Q: What does ML-r²SCAN+rVV10 give for TlSe (110) grown on BaS (100) (remark: this method failed a lab check)?
A: The W_sep is 0.39 J/m².

Q: What does ML-HSE06 give for Y4PtTeO2 (P2/m)?
A: The estimated bandgap energy is 0.00 eV.